Neural-network predictions (not simulated directly)

Within ML-HSE06+D3, AsOBr3 (Pnma) is found to have a total magnetic moment per atom of 0.000 μB/atom.

Re5Co2 (P6/mmm) was studied in ML-r2SCAN, where its total magnetic moment per atom equals 0.001 μB/atom.